Surrogate-model predictions for materials that may not exist.

Calculations on the silver tantalum sulfide AgTaS2 in #186 with ML-r2SCAN yield a resistivity × MFP, worst axis of 295 ×10⁻¹⁶ Ω m².
With ML-r2SCAN+rVV10, we obtain for intermetallic CsZr3InBi4 in #191 a cohesive energy of 3.89 eV per atom.